Estimated by a model fitted to DFT

tetragonal SrTiO3 in I4/mcm, N on O's site next to P on Sr's site by ML-HSE06 → pair binding energy (positive means attraction) for (N_O–P_Sr)^{••••••} from N_O^{•••} + P_Sr^{•••} 0.95 eV